{"formula": "Ba2HfS4(110) with an YSe(100) overlayer", "xc": "ML-r2SCAN+rVV10", "remark": "this method failed a lab check", "work of separation [J m⁻²]": 0.90}
{"formula": "Ca3AlN3", "sg": "P2_1/c, no. 14", "case": "C(N)", "xc": "ML-DFT-HSE06", "remark": "further charges may be stable", "charge-state transition level (+1/0) referenced to the VBM [eV]": 0.77}